Surrogate-model predictions

At the surrogate HSE level, the sodium–chromium complex (Na_{Zn}–Crᵢ) in B4 zinc oxide shows a binding energy E_b (neutral pair from neutral constituents, energy cost of separating the pair) of 3.23 eV.
According to estimated HSE, the hydrogen–manganese complex (Hᵢ–Mnᵢ) in rutile titanium dioxide (#136) has a binding energy E_b (Hᵢ⁺ + Mnᵢ⁺ ⇌ (Hᵢ–Mnᵢ)²⁺, energy cost of separating the pair) of 0.22 eV.